Estimated by a model fitted to DFT

Compound & Method & Remark & Work of separation [J/m2] \\
\hline
F$\bar{4}$3m GaSb(100) with a Fd$\bar{3}$m LiGa(100) overlayer & estimated r2SCAN+rVV10 & this method failed a lab check: work of separation & 1.7 \\
Fm-3m Cu(100) on P-3m1 Ni2In3(01-11) & estimated r2SCAN+rVV10 & - & 2.3 \\
P$\bar{3}$1m SrSb$_{2}$O$_{6}$(10$\bar{1}$2) with a Fm$\bar{3}$m BaSe(100) overlayer & estimated r2SCAN+rVV10 & - & 0.7 \\
Fm$\bar{3}$m CaO(100) with a P4/mmm NbRu(101) overlayer & estimated r2SCAN+rVV10 & this method failed a lab check: work of separation & 1.3 \\
I4/mcm W$_{2}$B(101) with a Cmcm HfSi$_{2}$(001) overlayer & estimated r2SCAN+rVV10 & - & 4.3 \\
Cmcm Ta$_{3}$N$_{5}$(110) with a Pm$\bar{3}$m VRh$_{3}$(110) overlayer & estimated r2SCAN+rVV10 & this method failed a lab check: work of separation & 2.8 \\
Pm$\bar{3}$m NbIr$_{3}$(111) with a P$\bar{6}$m2 TaN(10$\bar{1}$0) overlayer & estimated r2SCAN+rVV10 & - & 2.6 \\
α-Al (110)/rhombohedral RbLaS2 (10-11) interface & estimated r2SCAN+rVV10 & this method failed a lab check: work of separation & 0.5 \\
R$\bar{3}$m La$_{2}$GeI$_{2}$(0001) with a Fm$\bar{3}$m TaC(100) overlayer & estimated r2SCAN+rVV10 & this method failed a lab check: work of separation & 0.4 \\
Fd$\bar{3}$m MgAl$_{2}$O$_{4}$(110) with a Pnma LaLuO$_{3}$(100) overlayer & estimated r2SCAN+rVV10 & - & 2.8 \\
Cmcm ScGe(010) on Pm-3m RuAl(100) & estimated r2SCAN+rVV10 & - & 4.2 \\
Pnma CaSnO$_{3}$(001) with a Pm$\bar{3}$m ZrRh$_{3}$(100) overlayer & estimated r2SCAN+rVV10 & this method failed a lab check: work of separation & 2.8 \\
P6$_{3}$/mmc Zr(10$\bar{1}$0) with a P2$_{1}$3 RhSi(100) overlayer & estimated r2SCAN+rVV10 & - & 3.9 \\
R$\bar{3}$m B$_{6}$P(0001) with a Pm$\bar{3}$m YB$_{6}$(111) overlayer & estimated r2SCAN+rVV10 & this method failed a lab check: work of separation & 3.1 \\
F$\bar{4}$3m AlP(110) with a Fm$\bar{3}$m Pb(100) overlayer & estimated r2SCAN+rVV10 & this method failed a lab check: work of separation & 0.7 \\
Fdd2 Ag2O3(010) on Fm-3m PbS(110) & estimated r2SCAN+rVV10 & - & 1.5 \\
F$\bar{4}$3m BeSe(110) with an I4/mcm Hf$_{2}$Ge(112) overlayer & estimated r2SCAN+rVV10 & this method failed a lab check: work of separation & 1.5 \\
Fm$\bar{3}$m PtIn$_{2}$(110) with a Pm$\bar{3}$m TiTc(100) overlayer & estimated r2SCAN+rVV10 & - & 2.9 \\
I4/mmm Sr$_{2}$ZnN$_{2}$(001) with a Fd$\bar{3}$m La$_{2}$Sn$_{2}$O$_{7}$(100) overlayer & estimated r2SCAN+rVV10 & - & 1.6 \\
Pm$\bar{3}$m Ti$_{3}$InN(100) with a P4/mmm PdHg(101) overlayer & estimated r2SCAN+rVV10 & - & 2.5 \\
Fm$\bar{3}$m PbSe(111) with an I4/mmm TiAl$_{3}$(001) overlayer & estimated r2SCAN+rVV10 & this method failed a lab check: work of separation & 1.5 \\
P4/mbm V3B2(201) on Im-3m Fe(100) & estimated r2SCAN+rVV10 & - & 4.8 \\
P63/mmc Tl(0001) on Pm-3m SrHg(111) & estimated r2SCAN+rVV10 & - & 1.3 \\
Ti(0001) coating on MoB(110) (α-MoB type) & estimated r2SCAN+rVV10 & this method has passed no lab check, and failed one on pairs that react & 4.9 \\
Pm-3m TmTl(111) on Im-3m Nb(100) & estimated r2SCAN+rVV10 & - & 2.7 \\
Pm-3m ScPt(110) on F-43m BN(110) & estimated r2SCAN+rVV10 & this method failed a lab check: work of separation & 1.3 \\
R$\bar{3}$m NaLuS$_{2}$(10$\bar{1}$4) with a Cmcm NiB(111) overlayer & estimated r2SCAN+rVV10 & this method failed a lab check: work of separation & 0.7 \\
cubic K2PtCl6 (110) covered by cubic RuAl (110) & estimated r2SCAN+rVV10 & this method failed a lab check: work of separation & 0.8 \\
W(110) coating on ReB$_{2}$(11$\bar{2}$0) (rhenium diboride type) & estimated r2SCAN+rVV10 & this method has passed no lab check, and failed one on pairs that react & 5.8 \\
Cd(0001) on AlF3(10−10) (rhombohedral trifluoride structure) & estimated r2SCAN+rVV10 & this method failed a lab check: a work of adhesion's change between two substrates & 0.2 \\
Pm$\bar{3}$m ScPd$_{3}$(100) with a Fm$\bar{3}$m ScS(100) overlayer & estimated r2SCAN+rVV10 & - & 2.3 \\
Fm$\bar{3}$m BaO(100) with an I4$_{1}$/amd TiO$_{2}$(101) overlayer & estimated r2SCAN+rVV10 & - & 1 \\